1. amorphous Mg82B11Al7 oxide: ML-r2SCAN with HSE06's shift (remark: a learned potential made the glass; this method failed a lab check) estimated band gap energy by the Tauc method 4.59 eV
2. glassy bismuth hafnium zirconium oxide (Bi0.36Hf0.34Zr0.3O1.82): ML-r2SCAN with HSE06's shift (remark: a learned potential made the glass; this method failed a lab check) estimated band gap energy by the Tauc method 3.78 eV
3. amorphous Y82La18 oxide: ML-r2SCAN with HSE06's shift (remark: a learned potential made the glass; this method failed a lab check) estimated band gap energy by the Tauc method 5.17 eV
4. glassy Te-In-Ga (12 at.% In and 4 at.% Ga, balance Te): ML-r2SCAN with HSE06's shift (remark: a learned potential made the glass; this method failed a lab check) estimated band gap energy by the Tauc method 0.63 eV